Surrogate-model predictions

- monoclinic zirconia, complex of a calcium-for-zirconium substitution and a tungsten-for-zirconium substitution: ML-estimated DFT-HSE06 (remark: shallow levels aren't counted) transition level above valence band (+3/+2) 0.21 eV
- monoclinic HfO2 [P21/c], Be on Hf's site next to Y on Hf's site: surrogate DFT-HSE06 (remark: shallow levels aren't counted) transition level above valence band (0/-1) 0.98 eV
- 2H-tungsten diselenide, complex of a gallium-for-tungsten substitution and fluorine at an interstitial site: ML-DFT-HSE06 (remark: shallow levels aren't counted) transition level above valence band (0/-1) 0.41 eV
- alpha-quartz silica [#154], complex of iron at an interstitial site and a native oxygen interstitial: ML-DFT-HSE06 (remark: shallow levels aren't counted) transition level above valence band (+2/+1) 0.57 eV
- alpha-calcium fluoride, complex of a boron-for-calcium substitution and a tungsten-for-calcium substitution: ML-predicted DFT-HSE06 (remark: shallow levels aren't counted) transition level above valence band (+2/+1) 6.1 eV
- 3C-SiC [F-43m], Cl on C's site next to Cl on C's site: estimated DFT-HSE06 (remark: shallow levels aren't counted) transition level above valence band (+2/+1) 2 eV
- 2H-tungsten disulfide, complex of an aluminum-for-tungsten substitution and a tellurium-for-sulfur substitution: ML-estimated DFT-HSE06 (remark: shallow levels aren't counted) transition level above valence band (-2/-3) 1.02 eV
- gallium phosphide, complex of a vacant gallium site and potassium at an interstitial site: surrogate DFT-HSE06 (remark: shallow levels aren't counted) transition level above valence band (+1/0) 0.05 eV
- cubic boron arsenide, complex of a chlorine-for-arsenic substitution and a strontium-for-boron substitution: estimated DFT-HSE06 (remark: shallow levels aren't counted) transition level above valence band (0/-1) 1.57 eV
- indium phosphide, complex of a silver-for-indium substitution and a magnesium-for-indium substitution: surrogate DFT-HSE06 (remark: shallow levels aren't counted) transition level above valence band (-2/-3) 0.95 eV
- beta-gallium oxide [#12], gallium divacancy: ML-DFT-HSE06 (remark: shallow levels aren't counted) transition level above valence band (0/-2) 1.9 eV
- α-alumina, complex of a molybdenum-for-aluminum substitution and iron at an interstitial site: surrogate DFT-HSE06 (remark: shallow levels aren't counted) transition level above valence band (+3/+2) 2.51 eV